Output of a DFT surrogate for materials that may not exist (not calculations).

Compound & Symmetry & Theory & Remark & Result \\
\hline
CuAu(101) on ZrC(001) (rock salt structure) & - & ML-r²SCAN+rVV10 & this method failed a lab check & W$_{sep}$ 2.2 J m-2 \\
Ba3Zn2Ni4As3N3 & P63mc & ML-r2SCAN & - & shear modulus μ 37 GPa \\
NiSiF6 & R-3, no. 148 & ML-SCAN & - & predicted energy gap 3.5 eV \\
monoclinic Sr$_{9}$Li$_{12}$Si$_{4}$Ge$_{2}$Te$_{18}$ & #12 & ML-r2SCAN & - & hole mass 1.2 mₑ \\